Formula	Space group	Method	Lattice vibrational free energy at 298 K [meV atom⁻¹]
hexagonal CaSeS	No. 186	ML-r²SCAN+rVV10	-23
monoclinic NaBeGa$_{2}$NO$_{6}$	No. 4	ML-DFT-r2SCAN	60
rhombohedral AuOF	No. 148	ML-DFT-r2SCAN	18
monoclinic C$_{16}$H$_{14}$	No. 4	ML-DFT-r2SCAN	191
tetragonal Ag$_{3}$Hg$_{2}$In$_{3}$Se$_{8}$	No. 81	ML-r²SCAN+rVV10	-63
monoclinic Mg$_{3}$Zn$_{8}$Pt$_{6}$Au$_{4}$	No. 6	ML-DFT-r2SCAN	-41
Ba24Sr7MgO32	R3m	ML-DFT-r2SCAN	-20
tetragonal ordered Sr$_{0.75}$Ca$_{0.25}$ClF	No. 99	ML-DFT-r2SCAN	-11
orthorhombic MgTa$_{6}$O$_{16}$	No. 25	ML-DFT-r2SCAN	42
AlCl3	R-3	ML-r²SCAN+U+rVV10	3
rhombohedral AgCoSe$_{2}$	No. 166	ML-DFT-r2SCAN	-27
Ba2GdSbO6	P21/c	ML-DFT-r2SCAN	13
tetragonal Zr$_{4}$PtP	No. 124	ML-DFT-r2SCAN	-24
hexagonal LiCaP	No. 194	ML-r²SCAN+rVV10	12
monoclinic P$_{2}$Te$_{3}$	No. 12	ML-r²SCAN+rVV10	-42
monoclinic K$_{2}$Ti$_{4}$O$_{9}$	No. 15	ML-r²SCAN+U	39
monoclinic B$_{2}$Cu$_{2}$O$_{5}$	No. 12	ML-DFT-r2SCAN	76
monoclinic Ba$_{3}$B$_{19}$O$_{7}$	No. 5	ML-DFT-r2SCAN	98
tetragonal Ag$_{3}$Ni$_{2}$In$_{3}$Te$_{8}$	No. 81	ML-r²SCAN+rVV10	-62
rhombohedral MnNi$_{2}$GeO$_{6}$	No. 146	ML-r²SCAN+U	56
orthorhombic NdMoO$_{4}$Cl	No. 35	ML-DFT-r2SCAN	23
orthorhombic Th$_{3}$TeIr$_{2}$Pb$_{2}$Se$_{8}$	No. 26	ML-r²SCAN+rVV10	-51
hexagonal Bi$_{2}$Ti$_{3}$O$_{9}$	No. 176	ML-DFT-r2SCAN	31
orthorhombic Na$_{5}$AlO$_{4}$	No. 61	ML-DFT-r2SCAN	27